# Values estimated by a neural network for known or invented materials (not calculations)

When ScAl2Ga12Ni2 in Cmcm is calculated with ML-DFT-r2SCAN, the resistivity times mean free path along best axis is 13 ×10⁻¹⁶ Ω m².